Throughout this document, values are a machine-learned model's estimates of what the named functional would produce, not calculations or measurements. Some random noise has been added.

For a system consisting of SrTiO3 containing a vacancy left by a missing Ti atom and the Y_Ti substitutional defect as nearest neighbours, the surrogate HSE06 pairing energy (isolated neutral defects minus neutral pair, positive if bound) is -1.54 eV.
For Bi(0001) on B-ended HfB2(0001) (aluminium diboride structure) with Mn at 3/4 monolayer coverage between them (remark: this method has passed no lab check, and failed one on pairs that react), the relaxed work of separation (impurity left on the energetically preferred surface) at the surrogate r2SCAN+rVV10 level of theory is 2.0 J/m².
Modelling the H_i defect held at a complex of one vacancy and two Se on adjoining lattice sites in Ge (Fd-3m) (remark: all defects neutral) with surrogate HSE06, one finds that the interstitial trapping energy is about 2.1 eV.
The surrogate HSE06 value of the binding energy for a complex of a single Na interstitial and Fe substituting for Al at nearest-neighbour separation in wurtzite AlN (remark: all defects neutral) is 1.28 eV.
The surrogate r2SCAN functional places the interface segregation energy (referenced to the dopant inside the semiconductor, negative if the best interface site attracts it) for a single Te atom replacing Si at the buried interface of TiIr3-covered Si(001) (remark: an idealized interface) at -1.7 eV.
